# Neural-network predictions (not simulated directly)

amorphous La65Zr26Al9 oxide by ML-r²SCAN+rVV10 (remark: a learned potential made the glass) -> density 5.85 g/cm³
monoclinic bismuth sulfate (Bi2(SO4)3) (No. 15) by ML-r2SCAN meta-GGA -> mean linear thermal expansion at 300 K 13.4 ppm/K